Surrogate-model predictions

Cmcm Fe<sub>3</sub>Al<sub>2</sub>Si<sub>4</sub>(010)/Fm-3m Ir(111) by estimated r2SCAN+rVV10 → work of separation 4.43 J m-2
I4/mmm NbPd<sub>3</sub>(101)/P4/mmm CoPt(100) by estimated r2SCAN+rVV10 → work of separation 5.31 J m-2
P2<sub>1</sub>/m MoTe<sub>2</sub>(001)/P-3m1 TiSe<sub>2</sub>(0001) by estimated r2SCAN+rVV10 → work of separation 0.35 J m-2
Fd-3m LaPt2(111) on P-3m1 ZrS2(0001) by estimated r2SCAN+rVV10 (remark: this method failed a lab check: work of separation) → work of separation 1.62 J m-2
Fm-3m SnF<sub>3</sub>(100)/F-43m CdSe(100) by estimated r2SCAN+rVV10 → work of separation 0.48 J m-2
P6<sub>3</sub>/mmc GaSe(0001)/P-31m PbSb<sub>2</sub>O<sub>6</sub>(10-11) by estimated r2SCAN+rVV10 → work of separation 0.26 J m-2
Cmce Ga(001)/R-3m Sr<sub>2</sub>NI(11-20) by estimated r2SCAN+rVV10 (remark: this method failed a lab check: work of separation) → work of separation 1.1 J m-2
Cmcm YSi(111)/P6<sub>3</sub>/mmc Ru(10-10) by estimated r2SCAN+rVV10 → work of separation 3.79 J m-2
P6<sub>3</sub>/mmc Ta<sub>3</sub>AlC<sub>2</sub>(0001)/I4/mmm Pr<sub>2</sub>O<sub>2</sub>Te(103) by estimated r2SCAN+rVV10 (remark: this method failed a lab check: work of separation) → work of separation 1.94 J m-2
Pmmn RuB2(110) on P63/mmc K3P(10-10) by estimated r2SCAN+rVV10 (remark: this method failed a lab check: work of separation) → work of separation 0.9 J m-2
I4/mmm MoSi<sub>2</sub>(110)/Pm-3m LaB<sub>6</sub>(111) by estimated r2SCAN+rVV10 → work of separation 2.27 J m-2
Cmcm LaRh(010)/P-3m1 SrMg<sub>2</sub>N<sub>2</sub>(10-11) by estimated r2SCAN+rVV10 (remark: this method failed a lab check: work of separation) → work of separation 0.78 J m-2
Pnma ZrPtGe(001)/P4<sub>1</sub>2<sub>1</sub>2 Ti<sub>5</sub>Si<sub>4</sub>(001) by estimated r2SCAN+rVV10 → work of separation 3.83 J m-2
Fm-3m CaO(100)/Fm-3m SrPo(100) by estimated r2SCAN+rVV10 → work of separation 0.61 J m-2
Sb(0001)/TiC(110) interface by estimated r2SCAN+rVV10 (remark: this method has passed no lab check, and failed one on pairs that react) → work of separation 1.64 J m-2
Fm-3m Cu(111)/Fm-3m Xe(100) by estimated r2SCAN+rVV10 (remark: this method failed a lab check: work of separation) → work of separation 0.25 J m-2
Pm-3m RuAl(110)/P6<sub>3</sub>/mmc BN(0001) by estimated r2SCAN+rVV10 (remark: this method failed a lab check: work of separation) → work of separation 0.46 J m-2
P4/nmm HfSiS(001)/P2/c InTaO<sub>4</sub>(010) by estimated r2SCAN+rVV10 (remark: this method failed a lab check: work of separation) → work of separation 1.31 J m-2
R-3m PtCoO2(01-12) on Fm-3m LaP(100) by estimated r2SCAN+rVV10 (remark: this method failed a lab check: work of separation) → work of separation 1.7 J m-2
P-3m1 Ti<sub>2</sub>O(0001)/Pm-3m HoHg(111) by estimated r2SCAN+rVV10 → work of separation 3.13 J m-2
P-6m2 MoP(0001)/I4/mmm ZrAl<sub>3</sub>(001) by estimated r2SCAN+rVV10 → work of separation 4.88 J m-2
P4/mmm CuAu(001)/I-43m Ca<sub>4</sub>Al<sub>6</sub>O<sub>13</sub>(100) by estimated r2SCAN+rVV10 (remark: this method failed a lab check: work of separation) → work of separation 1.08 J m-2
I4/mmm HfH2(101) on Cmc21 WP2(010) by estimated r2SCAN+rVV10 → work of separation 2.25 J m-2
Pm-3m LaCd(110) on Pm-3m ThRh3(110) by estimated r2SCAN+rVV10 → work of separation 4.07 J m-2